In place of calculations or measurements, all entries below give a machine-learned model's estimate of what the named method would yield. Some random noise has been added.

The ML-estimated r2SCAN impurity-modified work of separation for the Sr (111)/TiAl-ended Ti₃AlC (001) boundary decorated with O at 11.6 atoms per nm² (remark: not checked against measurements) is about 1.9 J/m2.
The binding energy (neutral defects, isolated defects minus complex) for a substitutional Sn impurity at the Ge site complexed with a Mn interstitial (Sn_Ge–Mnᵢ) in zinc-blende Si₀.₅Ge₀.₅ (modeled as an ordered alloy), according to ML-estimated HSE06, is 0.6 eV.
Checked the ML-estimated r2SCAN segregation energy (best interface site versus semiconductor bulk, negative values favour pile-up) for In substituting for Si at an interface site in the Hf₅Ge₃/Si (001) stack (remark: an idealized interface) and got about -1.24 eV.
Entry for an extra Zn atom between lattice sites trapped by a vacant site bordered by three S in substitutional positions in silicon: ML-estimated HSE06 interstitial binding energy (relative to the existing neutral cluster and a distant neutral interstitial, positive if bound) = about 2.7 eV.
Density functional theory with ML-estimated r²SCAN+rVV10 puts the work of separation (relaxed separated slabs minus the joined interface, per unit area, with the impurity on its preferred side) for the TiN (001)/Ta-ended Ta₂AlC (0001) stack with 14.3 atoms/nm² of Si between the layers (remark: this method has passed no lab check, and failed one on pairs that react) at about 1.3 J/m2.
With ML-estimated HSE06, the attachment energy (one extra neutral interstitial joining a neutral cluster, positive if bound) for the complex formed when one Cl atom in an interstitial position joins the vacancy-centred In3V cluster in diamond-cubic germanium (No. 227) is 3.0 eV.
